According to ML-r²SCAN+rVV10, C3H12BNaS8P2 (P-1) has a universal anisotropy index of 1.67.
According to ML-r²SCAN+rVV10, a film of FeNi (100) on bismuth germanate (110) has a shortest distance across of 1.85 Å.